# Neural-network predictions for real and hypothetical materials (not first-principles results)

amorphous Ge32B34Te34 was studied in ML-r²SCAN+rVV10 (remark: a learned potential made the glass), where its per-atom formation energy equals 0.11 eV/atom.

Within ML-DFT-r2SCAN, InAlP2 (001) covered by V3Rh is found to have an energy per unit interface area of 0.36 J/m^2.